Estimates, from a fitted model

# ML-estimated formation enthalpy [eV/atom]; ML-estimated average atomic volume [Å³]
Pd<sub>2</sub>CuSc | -0.73, 15.0
Li<sub>3</sub>AlBr<sub>6</sub> | -1.70, 25
Li<sub>0.03</sub>Na<sub>0.97</sub>Sb (#14) | -0.34, 30
BiPbO4 | -1.06, 14.0
PtFSe (#198) | -0.78, 17.3
H6SiSr | -0.20, 10.0
MoC | -0.19, 10.3
BiN<sub>0.81</sub>S<sub>0.1261</sub>O<sub>0.0039</sub> | 0.20, 19.7
HoVS4 | -1.41, 22
Mg<sub>0.02</sub>Ga<sub>1.98</sub>O<sub>3</sub> | -2.28, 10.4
AlBr0.75Cl2.25 | -1.72, 28
K12TiMn2SiSe12 | -1.30, 31
TiTeO<sub>4</sub> | -2.21, 13.0
Tb<sub>2</sub>FeCoO<sub>6</sub> | -2.76, 11.0
Be<sub>4</sub>TeSe<sub>2</sub>O<sub>11</sub> | -1.91, 12.2
BiS<sub>0.27</sub>Se<sub>0.73</sub>I | -0.37, 31
Li17Ge4 | -0.33, 16.1
CoSb<sub>2</sub>Au | -0.17, 19.8
KMg | 0.04, 43
Er(KO)<sub>3</sub> | -2.36, 19.9
BFO (Pmmn) | -2.82, 11.1
Pr<sub>2</sub>Pt<sub>6</sub>SrZn<sub>13</sub> | -0.61, 17.3
CoAu | 0.10, 14.1
Y<sub>4</sub>H<sub>3</sub>ClO<sub>4</sub> | -2.81, 13.5